Surrogate-model predictions

When monoclinic BiO2(100)/orthorhombic CaTiO3(100) is calculated with ML-estimated r2SCAN+rVV10, the work of interfacial separation is 0.56 J m-2.
When L12 NbRh3(100)/monoclinic CoGe(001) is calculated with ML-estimated r2SCAN+rVV10, the work of interfacial separation is 4.48 J m-2.
We ran ML-estimated r2SCAN+rVV10 on P63mc CdBr2(0001) [4H polytype] on Pnma SrY2O4(100) and found that its work of interfacial separation is 0.31 J m-2.
We ran ML-estimated r2SCAN+rVV10 on orthorhombic Ba3P4(110)/loellingite FeAs2(101) and found that its work of interfacial separation is 1.12 J m-2.
When face-centered cubic Au(110)/tetragonal ZnF2(110) is calculated with ML-estimated r2SCAN+rVV10 (remark: this method failed a lab check: work of separation), the work of interfacial separation is 0.54 J m-2.
We ran ML-estimated r2SCAN+rVV10 on P63/mmc Os(0001) on Pn-3m SiC2N4(111) (remark: this method failed a lab check: work of separation) and found that its work of interfacial separation is 1.46 J m-2.
When A15 Nb3Te(111)/cubic GaP(111)A is calculated with ML-estimated r2SCAN+rVV10 (remark: this method failed a lab check: work of separation), the work of interfacial separation is 3.13 J m-2.
We ran ML-estimated r2SCAN+rVV10 on cubic YP(100)/tetragonal InGaP2(001) [zincblende (100)] (remark: this method failed a lab check: work of separation) and found that its work of interfacial separation is 1.25 J m-2.
We ran ML-estimated r2SCAN+rVV10 on cubic ZrN(100)/trirutile MgSb2O6(100) (remark: this method failed a lab check: work of separation) and found that its work of interfacial separation is 3 J m-2.
We ran ML-estimated r2SCAN+rVV10 on monoclinic NdPO4(010)/chalcopyrite MgGeP2(110) and found that its work of interfacial separation is 0.87 J m-2.
When rhombohedral CuRhO2(11-20)/hexagonal BeO(10-10) is calculated with ML-estimated r2SCAN+rVV10, the work of interfacial separation is 1.22 J m-2.
We ran ML-estimated r2SCAN+rVV10 on tetragonal TiH2(101)/hexagonal LiO(10-12) (remark: this method failed a lab check: work of separation) and found that its work of interfacial separation is 3.46 J m-2.
We ran ML-estimated r2SCAN+rVV10 on bct In(001)/α-Ta(111) and found that its work of interfacial separation is 2.96 J m-2.
We ran ML-estimated r2SCAN+rVV10 on body-centered cubic Nb(110)/rhombohedral Al2O3(01-12) (remark: this method failed a lab check: work of separation) and found that its work of interfacial separation is 1.9 J m-2.
When Pm-3m HoTl(100) on I41/amd TiO2(112) is calculated with ML-estimated r2SCAN+rVV10 (remark: this method failed a lab check: work of separation), the work of interfacial separation is 2.83 J m-2.
When H-phase Ti2AlN(0001)/hexagonal Ta3AlC2(0001) is calculated with ML-estimated r2SCAN+rVV10, the work of interfacial separation is 5.78 J m-2.
We ran ML-estimated r2SCAN+rVV10 on B2 ThTe(111)/cubic ZnAl2O4(111) (remark: this method failed a lab check: work of separation) and found that its work of interfacial separation is 3.6 J m-2.
We ran ML-estimated r2SCAN+rVV10 on I41/a CaWO4(001) on R-3m B6O(01-12) and found that its work of interfacial separation is 2.33 J m-2.
When tetragonal Ni3P(110)/orthorhombic CaCl2(100) is calculated with ML-estimated r2SCAN+rVV10 (remark: this method failed a lab check: work of separation), the work of interfacial separation is 0.57 J m-2.
We ran ML-estimated r2SCAN+rVV10 on tetragonal ZrAl3(101)/cubic BaMoO3(100) and found that its work of interfacial separation is 2.33 J m-2.
When R-3m PtCoO2(0001) on Im-3m Cr(111) is calculated with ML-estimated r2SCAN+rVV10, the work of interfacial separation is 5.62 J m-2.
When the Ce(111)–SrHfO3(001) (orthorhombic perovskite structure) interface is calculated with ML-estimated r2SCAN+rVV10 (remark: this method failed a lab check: a work of adhesion's change between two substrates), the work of separation (WoS) is 1.75 J m-2.
We ran ML-estimated r2SCAN+rVV10 on pyrite-type PtAs2(100)/cubic NaBr(100) and found that its work of interfacial separation is 0.31 J m-2.
We ran ML-estimated r2SCAN+rVV10 on tetragonal TiAlN2(001) [rock salt (100)]/orthorhombic Ba2In2O5(100) (remark: this method failed a lab check: work of separation) and found that its work of interfacial separation is 2.57 J m-2.